Machine-learning estimates, not calculations

zinc-blende boron nitride, Se–W defect pair (Se_N–W_B) | ML-HSE06 hybrid DFT | binding energy (positive if they attract) (Se_N(+1) + W_B(0) → Se_N–W_B(+1)): 0.88 eV
monoclinic HfO2 in P21/c, Sn on Hf's site next to interstitial Fe | surrogate HSE06 hybrid DFT | binding energy (positive if they attract) (Fermi level at mid-gap): 0.17 eV
elemental silicon, Mn–Mn defect pair (Mnᵢ–Mnᵢ) | ML-predicted HSE06 hybrid DFT | binding energy (positive if they attract) (Mn_i(+1) + Mn_i(+1) → Mn_i–Mn_i(+2)): 0.77 eV